Machine-learning estimates, not calculations

Crystal & Theory & Remark & Work of separation [J/m^2] \\
\hline
CuInS2(110) (I-42d)/Li2Te(110) (Fm-3m) & estimated r2SCAN+rVV10 & - & 0.5 \\
HfW2(100) (Fd-3m)/RhSi(100) (P213) & estimated r2SCAN+rVV10 & - & 4.3 \\
Ni(111) on top of Al-terminated 211 MAX-type Ta2AlC(0001) & estimated r2SCAN+rVV10 & this method has passed no lab check, and failed one on pairs that react & 4.5 \\
V(100) (Im-3m)/LaMg3(100) (Fm-3m) & estimated r2SCAN+rVV10 & - & 2.2 \\
IrO2(110) (P42/mnm)/Cu3Au(111) (Pm-3m) & estimated r2SCAN+rVV10 & - & 2.1 \\
AgCuS(010) (Cmcm)/La2O2Se(01-11) (P-3m1) & estimated r2SCAN+rVV10 & - & 0.7 \\
KPrTe2(10-14) (R-3m)/ZnGeAs2(110) (I-42d) & estimated r2SCAN+rVV10 & - & 0.5 \\
I4/mcm AgAuF4(110) on Fm-3m KBr(110) & estimated r2SCAN+rVV10 & - & 0.8 \\